Estimates for ideal, clean interfaces

Formula; Method; Remark; Result
KCl(110) [Fm-3m] on top of RbHoO2(10-14) [R-3m]; estimated r2SCAN+rVV10; -; work of separation (WoS) 0.38 J/m²
Ti5Al2C3(0001) [R-3m] on top of PdGe(011) [Pnma]; estimated r2SCAN+rVV10; -; work of separation (WoS) 3.51 J/m²
RuAl(100) [Pm-3m] on top of SrZnO2(001) [Pnma]; estimated r2SCAN+rVV10; this method failed a lab check: work of separation; work of separation (WoS) 2.26 J/m²
P4mm PbTiO3(210) on I-42d AgAlTe2(110); estimated r2SCAN+rVV10; -; work of separation (WoS) 1.03 J/m²
Fm-3m Al(110) on P63/mmc Ti(10-10); estimated r2SCAN+rVV10; -; work of separation (WoS) 3.53 J/m²
FeNi(001) [P4/mmm] on top of HfTe2(0001) [P-3m1]; estimated r2SCAN+rVV10; -; work of separation (WoS) 0.81 J/m²
YZn(110) [Pm-3m] on top of Zn3Mo2O9(001) [P2_1/m]; estimated r2SCAN+rVV10; this method failed a lab check: work of separation; work of separation (WoS) 2.26 J/m²
P213 CoSi(111) on P63/mmc Ta4AlC3(0001); estimated r2SCAN+rVV10; -; work of separation (WoS) 5.01 J/m²
Ba2Nb5O9(001) [P4/mmm] on top of LuMg(100) [Pm-3m]; estimated r2SCAN+rVV10; -; work of separation (WoS) 2.39 J/m²
Pm-3m SrTl(110) on Fm-3m Ir(110); estimated r2SCAN+rVV10; -; work of separation (WoS) 3.09 J/m²
LiTl(111) [Pm-3m] on top of Sb(0001) [R-3m]; estimated r2SCAN+rVV10; -; work of separation (WoS) 0.72 J/m²
YF3(001) with a Na(110) overlayer; estimated r2SCAN+rVV10; this method failed a lab check: a work of adhesion's change between two substrates; interfacial cleavage energy 0.66 J/m²
YbPd(111) [Pm-3m] on top of In6WO12(0001) [R-3]; estimated r2SCAN+rVV10; this method failed a lab check: work of separation; work of separation (WoS) 1.82 J/m²
Hf5Ge3(0001) [P6_3/mcm] on top of TaNi2(110) [I4/mmm]; estimated r2SCAN+rVV10; -; work of separation (WoS) 4.08 J/m²
Ni3B(010) [Pnma] on top of PdSi(111) [Pnma]; estimated r2SCAN+rVV10; -; work of separation (WoS) 4.67 J/m²
P63/mmc Ti2InN(10-10) on P4/mcc NbTe4(110); estimated r2SCAN+rVV10; -; work of separation (WoS) 0.96 J/m²
Nd2O2S(0001) [P-3m1] on top of Ba2ZnAs2(110) [Ibam]; estimated r2SCAN+rVV10; -; work of separation (WoS) 0.44 J/m²
ZrRh3(100) [Pm-3m] on top of AlAs(100) [F-43m]; estimated r2SCAN+rVV10; this method failed a lab check: work of separation; work of separation (WoS) 3.79 J/m²
BaSnO3(100) [Pm-3m] on top of TiCoSb(100) [F-43m]; estimated r2SCAN+rVV10; -; work of separation (WoS) 2.23 J/m²
Cs2HgO2(001) [I4/mmm] on top of PtAs2(100) [Pa-3]; estimated r2SCAN+rVV10; -; work of separation (WoS) 0.38 J/m²
P-3m1 ZrS2(0001) on P63mc MgTe(10-10); estimated r2SCAN+rVV10; -; work of separation (WoS) 0.26 J/m²
Fm-3m TbTe(100) on Im-3m W(110); estimated r2SCAN+rVV10; -; work of separation (WoS) 2.13 J/m²
Zr(10-10) [P6_3/mmc] on top of SnO2(110) [P4_2/mnm]; estimated r2SCAN+rVV10; this method failed a lab check: work of separation; work of separation (WoS) 3.61 J/m²
Co2FeAl(111) [Fm-3m] on top of Al(100) [Fm-3m]; estimated r2SCAN+rVV10; -; work of separation (WoS) 4.18 J/m²
LaYO3(100) [Pnma] on top of BaTiO3(100) [Amm2]; estimated r2SCAN+rVV10; -; work of separation (WoS) 1.73 J/m²
P63/mmc Lu(10-10) on Pnnm CrB4(100); estimated r2SCAN+rVV10; -; work of separation (WoS) 5.18 J/m²
Ta4AlC3(0001) [P6_3/mmc] on top of NbPd3(112) [I4/mmm]; estimated r2SCAN+rVV10; -; work of separation (WoS) 4.64 J/m²
Ta5B6(111) [Cmmm] on top of Sr2Nb5O9(001) [P4/mmm]; estimated r2SCAN+rVV10; -; work of separation (WoS) 1.91 J/m²
SiO2(10-10) [P3_221] on top of CaGe2O5(10-1) [P-1]; estimated r2SCAN+rVV10; -; work of separation (WoS) 2.65 J/m²
CaWO4(001) [I4_1/a] on top of SrBi2O4(100) [C2/m]; estimated r2SCAN+rVV10; -; work of separation (WoS) 0.3 J/m²
Cmc21 Ag5SbS4(010) on I4/mmm Bi2O2Se(103); estimated r2SCAN+rVV10; -; work of separation (WoS) 0.57 J/m²
Fm-3m YSe(100) on C2/m Ni3Sn4(100); estimated r2SCAN+rVV10; -; work of separation (WoS) 1.94 J/m²